ordered Cd0.2Zn0.8S in I-4m2, no. 119, substitutional lithium impurity at the zinc site (Li_Zn) / ML-DFT-HSE06 (remark: further charges may be stable) / transition level above valence band (0/-1): 0.2 eV
Al2AsP in P-4m2, As vacancy / ML-r²SCAN with HSE06 band edges (remark: further charges may be stable) / transition level above valence band (0/-1): 1.5 eV
Ca3Ge4 in P6_3/m, no. 176, substitutional gallium impurity at the germanium site (Ga_Ge) / ML-r²SCAN with HSE06 band edges (remark: further charges may be stable) / transition level above valence band (0/-1): 0.3 eV
MgGe2O5 in P-1, no. 2, substitutional lithium impurity at the magnesium site (Li_Mg) / ML-DD-RSH-CAM (remark: further charges may be stable) / transition level above valence band (0/-1): 2.3 eV
NaNO in P2_1/c, no. 14, substitutional fluorine impurity at the oxygen site (F_O) / ML-DFT-HSE06 (remark: further charges may be stable) / transition level above valence band (0/-1): 2.6 eV
FeSe2 in Pnnm, F on Se's site / ML-r²SCAN with HSE06 band edges (remark: further charges may be stable) / transition level above valence band (0/-1): 1.0 eV
Li3YBi2S6 in C2/m, no. 12, substitutional tin impurity at the bismuth site (Sn_Bi) / ML-r²SCAN with HSE06 band edges (remark: further charges may be stable) / transition level above valence band (0/-1): 1.1 eV
KCa4(BO3)3 in Ama2, no. 40, substitutional chlorine impurity at the oxygen site (Cl_O) / ML-DFT-HSE06 (remark: further charges may be stable) / transition level above valence band (0/-1): 5.1 eV
scandium orthoaluminate in Pnma, no. 62, substitutional chromium impurity at the scandium site (Cr_Sc) / ML-r²SCAN with HSE06 band edges (remark: further charges may be stable) / transition level above valence band (0/-1): 4.5 eV
Be2SnGeAs4 in I-4, no. 82, substitutional aluminum impurity at the germanium site (Al_Ge) / ML-DFT-HSE06 (remark: further charges may be stable) / transition level above valence band (0/-1): 0.0 eV
Pr2ZnTiO6 in P2_1/c, no. 14, oxygen vacancy (V_O) / ML-DFT-HSE06 (remark: further charges may be stable; 4f levels left out) / transition level above valence band (0/-1): 4.1 eV
Ag2ZnSnTe4 in I-4, Zn vacancy / ML-r²SCAN with HSE06 band edges (remark: further charges may be stable) / transition level above valence band (0/-1): 0.1 eV
Mg2HfO4 in C2/m, no. 12, substitutional lanthanum impurity at the hafnium site (La_Hf) / ML-r²SCAN with HSE06 band edges (remark: further charges may be stable) / transition level above valence band (0/-1): 1.3 eV
Ca2CuZn2P3 in P6_3/mmc, no. 194, substitutional scandium impurity at the calcium site (Sc_Ca) / ML-DFT-HSE06 (remark: further charges may be stable) / transition level above valence band (0/-1): 0.8 eV
Ca3SeS2 in P-3m1, Li on Ca's site / ML-r²SCAN with HSE06 band edges (remark: further charges may be stable) / transition level above valence band (0/-1): 0.4 eV
Li3BAs2 in P2_1/c, no. 14, arsenic self-interstitial (As_i) / ML-r²SCAN with HSE06 band edges (remark: further charges may be stable) / transition level above valence band (0/-1): 0.8 eV
FrMnBr3 in P6_3/mmc, no. 194, substitutional lithium impurity at the manganese site (Li_Mn) / ML-DD-RSH-CAM (remark: further charges may be stable) / transition level above valence band (0/-1): 1.6 eV
AgAlGeTe4 in I-4, no. 82, germanium vacancy (V_Ge) / ML-r²SCAN+rVV10 with HSE06 band edges (remark: further charges may be stable) / transition level above valence band (0/-1): 0.8 eV
SrSi2O2N2 in Pbcn, Si vacancy / ML-DFT-HSE06 (remark: further charges may be stable) / transition level above valence band (0/-1): 2.7 eV
Li3GdP2 in P-3m1, no. 164, substitutional oxygen impurity at the phosphorus site (O_P) / ML-DFT-HSE06 (remark: further charges may be stable) / transition level above valence band (0/-1): 1.0 eV
CsAg(NO3)2 in P-6m2, no. 187, cesium-on-silver antisite defect (Cs_Ag) / ML-DFT-HSE06 (remark: further charges may be stable) / transition level above valence band (0/-1): 3.8 eV
copper tungsten sulfide in I-42m, no. 121, substitutional tantalum impurity at the tungsten site (Ta_W) / ML-DFT-HSE06 (remark: further charges may be stable) / transition level above valence band (0/-1): 0.5 eV
RbSn2(PO4)3 in R-3, no. 148, substitutional indium impurity at the tin site (In_Sn) / ML-r²SCAN with HSE06 band edges (remark: further charges may be stable) / transition level above valence band (0/-1): 1.7 eV
MgSi2O5 in C2/c, Al on Si's site / ML-DFT-HSE06 (remark: further charges may be stable) / transition level above valence band (0/-1): 0.9 eV